Surrogate-model predictions for real and hypothetical materials:

formula & symmetry & case & theory & remark & result \\
\hline
Mg$_3$HgO$_4$ & Cmmm, No. 65 & Sc atom occupying a Mg lattice site & ML-HSE06 & further charges may be stable & (+1/0) donor level above the valence band 2.13 eV \\
non-crystalline lanthanum silicon titanium oxide (Si/(La+Si+Ti) = 0.37, Ti/(La+Si+Ti) = 0.14) & - & - & ML-r2SCAN with HSE06's shift & a learned potential made the glass; this method failed a lab check & estimated Tauc gap 4.75 eV \\
Ni$_2$Fe$_3$Ta(AsO$_4$)$_6$ & P-1, No. 2 & neutral vacancy on the O sublattice, O-rich & ML-r2SCAN+U & - & E$_f$ 2.34 eV \\
Sc$_3$CoC$_4$ on CdZnTe$_2$(001) & - & - & ML-r2SCAN with HSE06 band edges & this method failed a lab check & n-type Schottky barrier height 0.41 eV \\
YTa$_7$O$_{19}$ & P-6c2, No. 188 & neutral vacancy on the O sublattice, O-rich & ML-r²SCAN & - & E$_f$ 4.85 eV \\
Sc4Ti2Hg3Pb3O18 & R3 & - & ML-r2SCAN, quasi-harmonic to first order & - & direction-averaged linear expansion coefficient α$_L$(300 K) computed with the r2SCAN functional 7.8 ppm/K \\
Zr$_2$CN & P4/mmm, No. 123 & - & ML-r²SCAN & - & elastic shear modulus 183 GPa \\
I4/mmm TiAl3(112) on Pa-3 PtP2(110) & - & - & ML-r2SCAN+rVV10 & this method failed a lab check & interface separation energy 2.80 J/m2 \\
K2AgTaTe4 & Pm & - & ML-r2SCAN+rVV10 & - & effective hole mass 0.64 m_e \\
MoO$_2$(100) [P4$_2$/mnm] deposited on AlAs(110) [F-43m] & - & - & ML-r2SCAN+rVV10 with HSE06 band edges & this method failed a lab check & n-type Schottky barrier height 1.26 eV \\
Li$_3$Sb(111) [Fm-3m]/ZnGeN$_2$(100) [Pna2$_1$] heterojunction & - & - & ML-r2SCAN+rVV10 with HSE06 band edges & - & valence band discontinuity ΔE$_v$ (positive if higher in the film) 1.90 eV \\
Y$_6$Er$_4$S$_6$O$_9$ & P-3m1, No. 164 & - & ML-r²SCAN & - & average linear thermal expansion coefficient at 300 K 8.6 ppm/K \\